Estimates for ideal, clean interfaces

Formula & Theory & Remark & Result \\
\hline
MnPt(110)/SrPd$_2$(110) junction & estimated r2SCAN+rVV10 & - & separation work 2.89 J m⁻² \\
Fd-3m Ge(111) on P6322 BaAl2O4(0001) & estimated r2SCAN+rVV10 & - & separation work 1.02 J m⁻² \\
Zn(0001)/Ir$_3$Si(001) junction & estimated r2SCAN+rVV10 & - & separation work 3.81 J m⁻² \\
Sb(0001) in contact with Sc-ended aluminium diboride-type ScB$_2$(0001) & estimated r2SCAN+rVV10 & this method has passed no lab check, and failed one on pairs that react & ideal work of separation (W$_{sep}$) 1.6 J m⁻² \\
P4/mmm FeNi(101) on Im-3m Cs(111) & estimated r2SCAN+rVV10 & - & separation work 0.83 J m⁻² \\
Zr(10-10)/Hf$_2$Si(101) junction & estimated r2SCAN+rVV10 & - & separation work 3.61 J m⁻² \\
I4/mcm Cr5B3(112) on P6/mmm YSi2(10-10) & estimated r2SCAN+rVV10 & - & separation work 3.72 J m⁻² \\
TiTe$_2$(0001)/TiSe(10-10) junction & estimated r2SCAN+rVV10 & - & separation work 0.38 J m⁻² \\
WB$_2$(10-12)/FeRh(100) junction & estimated r2SCAN+rVV10 & - & separation work 5.1 J m⁻² \\
LuN(100)/Bi$_2$TeO$_6$(010) junction & estimated r2SCAN+rVV10 & - & separation work 2.03 J m⁻² \\
Ni$_3$B(010)/hexagonal MoS$_2$(0001) junction & estimated r2SCAN+rVV10 & this method failed a lab check: work of separation & separation work 1.76 J m⁻² \\
MnBi(10-10)/Ir$_2$Si(010) junction & estimated r2SCAN+rVV10 & - & separation work 2.35 J m⁻² \\
FeAl$_3$Si$_2$(001)/CuAu(001) junction & estimated r2SCAN+rVV10 & - & separation work 3.64 J m⁻² \\
Sc$_3$InN(110)/CaTiO$_3$(001) junction & estimated r2SCAN+rVV10 & this method failed a lab check: work of separation & separation work 1.75 J m⁻² \\
AlP(110)/ZnGeAs$_2$(110) junction & estimated r2SCAN+rVV10 & - & separation work 1.93 J m⁻² \\
YI$_3$(0001)/Bi$_2$Te$_2$Se(0001) junction & estimated r2SCAN+rVV10 & - & separation work 0.22 J m⁻² \\
P213 CoSi(111) on P6/mmm TaB2(0001) & estimated r2SCAN+rVV10 & - & separation work 5.13 J m⁻² \\
SrS(100)/cubic SrZrO$_3$(110) junction & estimated r2SCAN+rVV10 & - & separation work 0.69 J m⁻² \\
Fe$_4$N(111)/ThTe(111) junction & estimated r2SCAN+rVV10 & - & separation work 3.01 J m⁻² \\
R-3m AgInO2(01-12) on Pn-3m SiC2N4(100) & estimated r2SCAN+rVV10 & - & separation work 0.93 J m⁻² \\
Bi$_2$Ir$_2$O$_7$(111)/Ta(111) junction & estimated r2SCAN+rVV10 & - & separation work 4.34 J m⁻² \\
Fm-3m ZrB12(110) on I-4 Ni3P(100) & estimated r2SCAN+rVV10 & - & separation work 3.75 J m⁻² \\
Al(111)/RhSi(110) junction & estimated r2SCAN+rVV10 & - & separation work 2.12 J m⁻² \\
P63/mmc V2AlC(0001) on Im-3m Cr(100) & estimated r2SCAN+rVV10 & - & separation work 4.08 J m⁻² \\
Sc$_5$Ge$_3$(0001)/K$_2$PdCl$_4$(100) junction & estimated r2SCAN+rVV10 & this method failed a lab check: work of separation & separation work 1.59 J m⁻² \\
TaB(111)/LiGa(110) junction & estimated r2SCAN+rVV10 & - & separation work 2.51 J m⁻² \\
Fm-3m ThSe(100) on P42/mnm MoO2(001) & estimated r2SCAN+rVV10 & - & separation work 2.49 J m⁻² \\
R-3 Mo3Te4(10-11) on P4/mbm KAlF4(001) & estimated r2SCAN+rVV10 & this method failed a lab check: work of separation & separation work 0.19 J m⁻² \\
Tm$_2$O$_2$S(0001)/ZnO(0001)B junction & estimated r2SCAN+rVV10 & - & separation work 1.69 J m⁻² \\
CrB$_4$(100)/TaAs(103) junction & estimated r2SCAN+rVV10 & - & separation work 3.31 J m⁻² \\
AgScO$_2$(01-12)/SiC$_2$N$_4$(100) junction & estimated r2SCAN+rVV10 & - & separation work 0.9 J m⁻² \\
Pa-3 CuS2(110) on Fm-3m Cu(110) & estimated r2SCAN+rVV10 & - & separation work 2.15 J m⁻² \\